Surrogate-model predictions for known or invented materials.

Task: estimate the ML-revTPSS result for Ba2Ag6In (space group P-3m1).
Answer: estimated band gap 0.00 eV

Q: What does ML-DFT-r2SCAN give for RaH$_2$ (space group Fm-3m)?
A: The estimated band gap is 2.42 eV.

Task: estimate the ML-DFT-r2SCAN result for SrCa5Mg4 (space group P4/mmm).
Answer: estimated band gap 0.00 eV

Task: estimate the ML-DFT-r2SCAN result for AlSr$_8$Ba$_2$ (space group P4/mmm).
Answer: estimated band gap 0.00 eV

Q: What does ML-DFT-r2SCAN give for Au$_{12}$Zn$_9$Nb$_2$Y$_4$ (space group Amm2)?
A: The estimated band gap is 0.00 eV.

Q: What does ML-DFT-r2SCAN give for TlNaF$_4$ (space group P3$_1$)?
A: The estimated band gap is 2.97 eV.

Q: What does ML-DFT-r2SCAN give for Au$_3$TeSe$_4$ (space group C2/m)?
A: The estimated band gap is 0.00 eV.

Task: estimate the ML-DFT-r2SCAN result for Mn$_2$Pt$_2$GaCa (space group P-3m1).
Answer: estimated band gap 0.00 eV

Task: estimate the ML-DFT-r2SCAN result for Al$_3$La$_2$Si$_2$ (space group C2/m).
Answer: estimated band gap 0.00 eV

Task: estimate the ML-DFT-r2SCAN result for NiSi$_5$In$_2$ (space group I4/mmm).
Answer: estimated band gap 0.00 eV

Task: estimate the ML-r²SCAN+U result for RbMn2AlO5 (space group I212121).
Answer: estimated band gap 1.74 eV

Q: What does ML-DFT-r2SCAN give for PtZr$_7$B$_8$N$_2$ (space group P-6m2)?
A: The estimated band gap is 0.00 eV.

Task: estimate the ML-DFT-r2SCAN result for Ca2MgRh3Ge4 (space group P-4m2).
Answer: estimated band gap 0.00 eV

Q: What does ML-r²SCAN+U give for In$_6$O$_{10}$ (space group P2$_1$/c)?
A: The estimated band gap is 1.23 eV.

Q: What does ML-r²SCAN+rVV10 give for Sn2B2AsC2N (space group P4/nmm)?
A: The estimated band gap is 0.00 eV.

Task: estimate the ML-r²SCAN+rVV10 result for Ni2Te8As3Au8 (space group P-3m1).
Answer: estimated band gap 0.00 eV

Q: What does ML-DFT-r2SCAN give for Zr$_7$Sb (space group I4/mmm)?
A: The estimated band gap is 0.00 eV.

Q: What does ML-DFT-r2SCAN give for BaAl2Sb2O7 (space group R32)?
A: The estimated band gap is 3.80 eV.

Task: estimate the ML-DFT-r2SCAN result for Sc$_6$NaN$_2$ (space group P-3m1).
Answer: estimated band gap 0.00 eV

Task: estimate the ML-r²SCAN+rVV10 result for Ca3GeBi10S19 (space group R3m).
Answer: estimated band gap 1.15 eV

Task: estimate the ML-DFT-r2SCAN result for IrNi$_8$Sb$_2$ (space group C2/m).
Answer: estimated band gap 0.00 eV

Task: estimate the ML-r²SCAN+rVV10 result for TlCu$_6$Si$_3$Sn$_3$Au$_6$ (space group R-3).
Answer: estimated band gap 0.00 eV

Task: estimate the ML-DFT-r2SCAN result for La3Mn2PdSe7 (space group Cmcm).
Answer: estimated band gap 0.00 eV

Task: estimate the ML-r²SCAN+rVV10 result for TlAg$_2$F (space group Pmmn).
Answer: estimated band gap 0.00 eV

Task: estimate the ML-DFT-r2SCAN result for Zr8HgZn2C6Bi (space group P21/m).
Answer: estimated band gap 0.00 eV

Q: What does ML-r²SCAN+rVV10 give for NbTa$_2$Pb$_2$S$_6$ (space group P-62m)?
A: The estimated band gap is 0.00 eV.

Task: estimate the ML-DFT-r2SCAN result for TiZrMg (space group P4/nmm).
Answer: estimated band gap 0.00 eV

Task: estimate the ML-r²SCANh result for TaTiMgNaO$_6$ (space group R3).
Answer: estimated band gap 4.88 eV

Q: What does ML-DFT-r2SCAN give for K$_4$SeI$_3$ (space group P2/c)?
A: The estimated band gap is 1.56 eV.

Task: estimate the ML-DFT-r2SCAN result for Sn$_3$Tl$_4$Sr$_9$O$_{14}$ (space group R-3m).
Answer: estimated band gap 1.25 eV

Task: estimate the ML-DFT-r2SCAN result for Sn$_2$InY (space group P4/mmm).
Answer: estimated band gap 0.00 eV

Task: estimate the ML-r²SCAN+rVV10 result for V$_6$Hg$_7$O$_{21}$ (space group P6$_3$/mmc).
Answer: estimated band gap 1.94 eV